## non-crystalline Nb0.71Ta0.24P0.05O2.5
ML-r2SCAN with HSE06's shift results
remark: a learned potential made the glass; this method failed a lab check
estimated E_g (Tauc): 4.21 eV

## non-crystalline Si0.55Ba0.3B0.15O1.625
ML-r2SCAN with HSE06's shift results
remark: a learned potential made the glass; this method failed a lab check
estimated E_g (Tauc): 6.28 eV

## amorphous Ge83Ba17 oxide
ML-r2SCAN with HSE06's shift results
remark: a learned potential made the glass; this method failed a lab check
estimated E_g (Tauc): 4.45 eV

## amorphous Al78Zr13Ta9 oxide
ML-r2SCAN with HSE06's shift results
remark: a learned potential made the glass; this method failed a lab check
estimated E_g (Tauc): 5.25 eV

## non-crystalline Hf0.67Ca0.33O1.67
ML-r2SCAN with HSE06's shift results
remark: a learned potential made the glass; this method failed a lab check
estimated E_g (Tauc): 5.57 eV

## amorphous Ta42Hf33Si25 oxide
ML-r2SCAN with HSE06's shift results
remark: a learned potential made the glass; this method failed a lab check
estimated E_g (Tauc): 5.01 eV

## amorphous Ba54S28Al18 oxide
ML-r2SCAN with HSE06's shift results
remark: a learned potential made the glass; this method failed a lab check
estimated E_g (Tauc): 5.56 eV

## non-crystalline Al0.46Hf0.36Zr0.18O1.77
ML-r2SCAN with HSE06's shift results
remark: a learned potential made the glass; this method failed a lab check
estimated E_g (Tauc): 5.51 eV

## amorphous Hf37Al31Ti24Ba8 oxide
ML-r2SCAN with HSE06's shift results
remark: a learned potential made the glass; this method failed a lab check
estimated E_g (Tauc): 4.41 eV

## non-crystalline silicon hafnium oxynitride (Hf/(Si+Hf) = 0.29, N/(N+O) = 0.56)
ML-r2SCAN with HSE06's shift results
remark: a learned potential made the glass; this method failed a lab check
estimated E_g (Tauc): 4.02 eV

## non-crystalline Bi0.53La0.47O1.5
ML-r2SCAN with HSE06's shift results
remark: a learned potential made the glass; this method failed a lab check
estimated E_g (Tauc): 3.23 eV

## amorphous Zr62Ta30Y8 oxide
ML-r2SCAN with HSE06's shift results
remark: a learned potential made the glass; this method failed a lab check
estimated E_g (Tauc): 4.90 eV